{"formula": "HfTaSe4", "sg": "C2/m", "xc": "ML-vdW-DF3-opt2", "predicted band gap [eV]": 0.00}
{"formula": "Ga4GeSb2Te", "sg": "I-42m", "case": "(110) surface plane", "xc": "ML-r2SCAN", "surface energy σ [J m-2]": 0.59}